Compound, Symmetry, Method, Remark, Result
C10H10N4O4S2, P2_1/c, ML-HSE06, -, predicted band gap 3.34 eV
CuCrHfO4, Imma, ML-r2SCAN, -, hole mass 4.5 m_e
YAl4Cu2Pt6, I4/mmm, ML-HSE06, -, predicted band gap 0.00 eV
MgAu/ZnSe (110) metal-semiconductor junction, -, ML-r2SCAN, -, interface energy 0.24 J/m²
Al4SnGeTe2, Pm, ML-r²SCAN+rVV10, -, formation energy -0.20 eV per atom
Rb3CdAgF7, I-43m, ML-HSE06, -, predicted band gap 1.96 eV
amorphous Si56Fe32B12 oxynitride with 66% N, -, ML-r2SCAN, a learned potential made the glass, static dielectric constant 9.2
KNa3Cr4Te8, R-3m, ML-r²SCAN+rVV10, -, bulk modulus 42.2 GPa